Estimated by a model fitted to DFT

Q: What does ML-predicted HSE06 give for the Se–Si complex (Se_O–Si_Ce) in cubic CeO2?
A: The association energy for neutral pair from neutral constituents (> 0 is attractive) is 1.23 eV.

Q: What does estimated HSE06 give for Ba on Al's site next to interstitial Be in theta-Al2O3 in C2/m (remark: shallow levels aren't counted)?
A: The transition level ε(2+/3+) measured from the VBM is 0.03 eV.

Task: estimate the ML-HSE06 result for the Ga–P complex (Ga_Si–P_O) in hafnon (HfSiO4).
Answer: association energy for EF at midgap (> 0 is attractive) -0.13 eV

Q: What does ML-predicted HSE06 give for the Be–Se complex (Be_Mo–Se_S) in molybdenite (MoS2) in P6_3/mmc, no. 194 (remark: shallow levels aren't counted)?
A: The transition level ε(2-/-) measured from the VBM is 0.61 eV.

Task: estimate the surrogate HSE06 result for Ca on Si's site next to S on O's site in alpha-quartz SiO2 in P3221.
Answer: association energy for (Ca_Si-S_O)[2+] from Ca_Si[+] + S_O[+] (> 0 is attractive) 5.43 eV

Task: estimate the surrogate HSE06 result for a defect pair of Be in an interstitial position and vanadium in an interstitial position in wurtzite GaN (remark: shallow levels aren't counted).
Answer: transition level ε(3+/4+) measured from the VBM 1.32 eV

Q: What does surrogate HSE06 give for the Te–H complex (Te_Ge–H_i) in diamond-cubic Ge?
A: The association energy for (Te_Ge-H_i)[+] from Te_Ge[2+] + H_i[-] (> 0 is attractive) is 1.3 eV.

Q: What does ML-HSE06 give for P on Si's site next to interstitial Na in diamond cubic Si in Fd-3m?
A: The association energy for (P_Si-Na_i)[0] from P_Si[+] + Na_i[+] + 2 e⁻ (> 0 is attractive) is 0.07 eV.

Task: estimate the estimated HSE06 result for interstitial Si diffusion in monoclinic HfO2 (2+ charge state).
Answer: migration barrier 2.75 eV

Task: estimate the surrogate HSE06 result for the Cd–Pd complex (Cd_Si–Pd_Ge) in zinc-blende SiGe (ordered mixed crystal).
Answer: association energy for neutral pair from neutral constituents (> 0 is attractive) 1.09 eV

Task: estimate the surrogate r²SCAN result for interstitial Co diffusion in zinc-blende CdTe (2+ charge state).
Answer: migration barrier 0.43 eV

Q: What does ML-predicted r²SCAN give for Ge migration by the vacancy mechanism in TaC in Fm-3m (rock-salt, on Ta's site, paired with a vacancy of Ta)?
A: The migration barrier is 4.38 eV.

Q: What does estimated HSE06 give for the C–Hf complex (C_O–Hf_Y) in cubic Y2O3?
A: The association energy for (C_O-Hf_Y)[2+] from C_O[+] + Hf_Y[+] (> 0 is attractive) is 0.33 eV.

Task: estimate the ML-predicted r²SCAN result for Y migration by the vacancy mechanism in TaN in P-6m2 (WC-type, on N's site, paired with a vacancy of N).
Answer: migration barrier 4.82 eV

Task: estimate the surrogate HSE06 result for Hf on Al's site next to Nb on Al's site in rhombohedral LaAlO3 in R-3c.
Answer: association energy for neutral pair from neutral constituents (> 0 is attractive) 0.32 eV

Q: What does estimated HSE06 give for B-vacancy-assisted migration of B-site Li in zinc-blende BN (5- charge state)?
A: The migration barrier is 3.06 eV.